According to ML-PBE0, SrCa2WO6 (Amm2) has an ε(0) of 16.6.
At the ML-DFT (r2SCAN) level, aluminium tantalate (AlTaO4) (C2/m, monoclinic) shows an ε(0) of 11.6.
At the ML-DFT (r2SCAN) level, AgGaHg2S4 (I-42m, tetragonal) shows an ε(0) of 16.9.
According to ML-r2SCAN+rVV10 and HSE06, K6MnSe4 (P6_3mc, hexagonal) has an ε(0) of 6.6.
According to ML-r2SCAN+U and HSE06, CaTa4VO12 (P1) has an ε(0) of 27.3.
According to ML-DFT (r2SCAN), SrAl15Ge4RhO33 (P21) has an ε(0) of 9.8.
According to ML-DFT (r2SCAN), sodium antimonide (Na3Sb) (Fm-3m, cubic) has an ε(0) of 22.5.
According to ML-DFT (r2SCAN), Ga6Ge2NiO9 (Fm-3m, cubic) has an ε(0) of 18.5.
According to ML-DFT (r2SCAN), BaCaTl8Sn4GeTe11 (P-1) has an ε(0) of 84.
According to ML-DFT (r2SCAN), BrCs2HO (P2_1/m, monoclinic) has an ε(0) of 6.8.
At the ML-r2SCAN0 level, F7YZr (P2_1, monoclinic) shows an ε(0) of 7.1.
According to ML-DFT (r2SCAN), MgNb2O4 (Cc, monoclinic) has an ε(0) of 13.5.
At the ML-DFT (r2SCAN) level, F6O4SrZr3 (P2_1, monoclinic) shows an ε(0) of 16.2.
According to ML-r2SCAN+rVV10 and HSE06, AuSSrTe2Y (Cmcm, orthorhombic) has an ε(0) of 17.4.
According to ML-DFT (r2SCAN), O6PdPt2Zn (Cmmm, orthorhombic) has an ε(0) of 13.9.
According to ML-DFT (r2SCAN), Zn3V2O8 (P4332) has an ε(0) of 12.4.
According to ML-DFT (r2SCAN), K8N7NbO20S4 (Pnma, orthorhombic) has an ε(0) of 6.28.
At the ML-DFT (r2SCAN) level, B2CuO6Si (R-3, rhombohedral) shows an ε(0) of 8.7.
At the ML-DFT (r2SCAN) level, Ag2Al2O3Se (C2, monoclinic) shows an ε(0) of 9.4.
According to ML-r2SCAN+rVV10 and HSE06, O8Pt3Ti (R-3m, rhombohedral) has an ε(0) of 12.2.
At the ML-r2SCAN and r2SCAN+rVV10 level, sodium zinc antimonide (NaZnSb) (P4/nmm, tetragonal) shows an ε(0) of 19.3.
At the ML-DFT (r2SCAN) level, Au2Hf2O5 (Pm, monoclinic) shows an ε(0) of 16.4.
At the ML-DFT (r2SCAN) level, neodymium oxysulfide (Nd2O2S) (P-3m1, trigonal) shows an ε(0) of 13.7.
At the ML-DFT (r2SCAN) level, Cs3ReO5 (P-1) shows an ε(0) of 8.4.